{"compound": "MgPt₄P₆", "space_group": "C2/c", "system": "(101̄) slab", "method": "an ML model of the study of adsorption in HSE06 (starting from r²SCAN's structures)", "adsorption energy of H by HSE06 [eV]": -0.7}